Estimated by a model fitted to DFT

ML-r2SCAN+rVV10 run on trigonal Ti6O(10-10)/trigonal CaMg2N2(0001) stack (remark: this method failed a lab check: work of separation) finished: W_sep = 2.27 J/m²
ML-r2SCAN+rVV10 run on Pm-3m LaZn(110) on Pm-3n Nb3Ge(100) finished: W_sep = 2.71 J/m²
ML-r2SCAN+rVV10 run on CsCl-type PrCd(110)/tetragonal WO3(001) stack (remark: this method failed a lab check: work of separation) finished: W_sep = 2.46 J/m²
ML-r2SCAN+rVV10 run on P-4m2 InGaSb2(100) [zincblende (110)] on I4/mmm Ca4As2O(001) finished: W_sep = 0.59 J/m²
ML-r2SCAN+rVV10 run on cubic TaIr3(100)/monoclinic CoGe(001) stack finished: W_sep = 4.85 J/m²
ML-r2SCAN+rVV10 run on cubic LaCd(100)/AuCu3-type TmIn3(100) stack finished: W_sep = 2.06 J/m²
ML-r2SCAN+rVV10 run on antifluorite Ir2P(110)/orthorhombic Au2O3(110) stack (remark: this method failed a lab check: work of separation) finished: W_sep = 3.37 J/m²
ML-r2SCAN+rVV10 run on cubic HfN(100)/cubic K2O(111) stack (remark: this method failed a lab check: work of separation) finished: W_sep = 0.33 J/m²
ML-r2SCAN+rVV10 run on hexagonal TaSi2(10-11)/tetragonal HfSiS(001) stack finished: W_sep = 1 J/m²
ML-r2SCAN+rVV10 run on P63/mmc NiAs(10-10) on C2/c Ta6S(001) finished: W_sep = 4.04 J/m²
ML-r2SCAN+rVV10 run on WC-type ZrTe(10-10)/tetragonal Ni3P(100) stack finished: W_sep = 1.48 J/m²
ML-r2SCAN+rVV10 run on BaO-terminated BaSnO3(001) (cubic perovskite structure)/CoAl(110) interface (remark: this method failed a lab check: a work of adhesion's change between two substrates) finished: W_sep = 0.8 J/m²
ML-r2SCAN+rVV10 run on Pmmn TaNi3(010) on Pbcn W2C(010) finished: W_sep = 5.27 J/m²
ML-r2SCAN+rVV10 run on P4/mmm MnIr(112) on Pnma NiGe(101) finished: W_sep = 3.63 J/m²
ML-r2SCAN+rVV10 run on rhombohedral KSmS2(10-14)/orthorhombic CsPbBr3(010) stack finished: W_sep = 0.6 J/m²
ML-r2SCAN+rVV10 run on fcc Ag(111)/hexagonal CdSe(11-20) stack (remark: this method failed a lab check: work of separation) finished: W_sep = 0.83 J/m²